ML estimates for real and hypothetical materials (not calculations)

Calculations on Li_Cd in Ag2CdSiTe4 (I-42m, no. 121) with ML-r2SCAN+rVV10 with HSE06 band edges (remark: further charges may be stable) yield a (0/-1) charge transition level above the VBM of 0.04 eV.

With ML-r2SCAN with HSE06 band edges, we obtain for Sn_Bi in Bi2O3 (Pccn, no. 56) (remark: further charges may be stable) a (0/-1) charge transition level above the VBM of 1.76 eV.

With ML-HSE06, we obtain for Sn_Zn in ZnBe3Te4 (P-43m, no. 215) (remark: further charges may be stable) a (0/-1) charge transition level above the VBM of 2.29 eV.

With ML-HSE06, we obtain for Mn_W in BaW3O10 (P21/c, no. 14) (remark: further charges may be stable) a (0/-1) charge transition level above the VBM of 1.58 eV.

Calculations on substitutional vanadium on the tin site in Tl2CdSnSe4 (I-4, no. 82) with ML-DD-RSH-CAM (remark: further charges may be stable) yield a (0/-1) charge transition level above the VBM of 0.47 eV.

With ML-HSE06, we obtain for v_Sb in Si2Sb3AsSe7 (P1, no. 1) (remark: further charges may be stable) a (0/-1) charge transition level above the VBM of 0.35 eV.

With ML-r2SCAN with HSE06 band edges, we obtain for Ta_Li in Rb2LiTaO4 (C2221, no. 20) (remark: further charges may be stable) a (0/-1) charge transition level above the VBM of 5.39 eV.

Calculations on substitutional vanadium on the arsenic site in ordered In0.125Ga0.875As (F-43m, no. 216) with ML-r2SCAN with HSE06 band edges (remark: further charges may be stable) yield a (0/-1) charge transition level above the VBM of 0.55 eV.